Estimates, from a fitted model

For each compound: ML-estimated band-gap energy [eV]; ML-estimated formation enthalpy [eV/atom]; ML-estimated mean atomic volume [Å^3]; ML-estimated modulus of rigidity [GPa]; ML-estimated melting point [K]
CrNb2Br2O11: 2.46, -1.58, 15.1, 24.1, 910
B8 Ge17 O58 Sr12: 5.21, -2.59, 12.6, 50, 1600
Br1 H1 Hg1: 3.69, -0.30, 23, 5.6, 330
Sn0.02Pb0.98Se: 0.18, -0.50, 29, 26.3, 1300
Cd1 Cs1 S3 Tb1: 3.16, -1.68, 28, 17.3, 1500
S4 V1 Yb1: 1.17, -1.35, 21, 22.0, 1400
Zn0.97Sn0.03S: 3.46, -1.02, 20, 31.7, 1800
Cmcm SrK2Sb2O7: 3.47, -2.13, 14.8, 52, 1500